Learned estimates of DFT results (not first-principles results):

| compound | symmetry | method | estimated band-gap energy [eV] |
|---|---|---|---|
| KMnGe₄·H₂O | C2/c | ML-HSE06 | 1.00 |
| Rb₅Pu₃O₁₂ (rubidium plutonium oxide) | P6̄2m | ML-HSE06 | 2.09 |
| Ag₉Po₂F₁₄ | P1 | ML-HSE06 | 0.51 |
| HfZr₃Mn₄Fe₄N₁₂ | C2/m | ML-HSE06 | 0.42 |